According to ML-r²SCAN, Ca1 Cu2 Fe3 Ir3 Sr1 (P4mm, No. 99) has an elastic constant (C12) of 79 GPa. According to ML-r²SCAN+rVV10, ordered AgAlTe0.5S1.5 (C2, No. 5) has an elastic constant (C12) of 53 GPa. According to ML-r²SCAN, As2 La2 Sn1 (P4/mbm, No. 127) has an elastic constant (C12) of 48 GPa. According to ML-r²SCAN, H5 K3 Ni1 (Cmcm, No. 63) has an elastic constant (C12) of 12 GPa.